# Output of a DFT surrogate (not first-principles results)

When orthorhombic Y<sub>2</sub>HfRuS<sub>8</sub> (yttrium hafnium ruthenium sulfide) (Cmmm, orthorhombic) is calculated with ML-DFT (r2SCAN), the electron density of states mass is 3.3 m_e.
When cubic Cs<sub>4</sub>BiRb<sub>3</sub>O<sub>12</sub> (cesium bismuth rubidium oxide) (Im-3m, cubic) is calculated with ML-DFT (r2SCAN), the electron density of states mass is 2.46 m_e.
We ran ML-r²SCAN+rVV10 on orthorhombic C<sub>3</sub>H<sub>5</sub>PO<sub>2</sub>SZn (P2<sub>1</sub>2<sub>1</sub>2<sub>1</sub>, orthorhombic) and found that its electron density of states mass is 2.9 m_e.
When Rb2CaBr4 (Pbam) is calculated with ML-r²SCAN+rVV10, the electron density of states mass is 0.36 m_e.
We ran ML-DFT (r2SCAN) on rhombohedral Sc<sub>2</sub>GeO<sub>5</sub> (R-3, rhombohedral) and found that its electron density of states mass is 4.7 m_e.
When triclinic LiCoHP<sub>2</sub>O<sub>7</sub> (P1, triclinic) is calculated with ML-r²SCAN+U, the electron density of states mass is 25.1 m_e.
When rhombohedral Ba<sub>3</sub>Al<sub>12</sub>Se<sub>20</sub> (barium aluminum selenide) (R32, rhombohedral) is calculated with ML-DFT (r2SCAN), the electron density of states mass is 1.41 m_e.
We ran ML-r²SCAN+rVV10 on triclinic Ra<sub>3</sub>H<sub>12</sub>F<sub>12</sub>O<sub>2</sub> (P-1, triclinic) and found that its electron density of states mass is 0.52 m_e.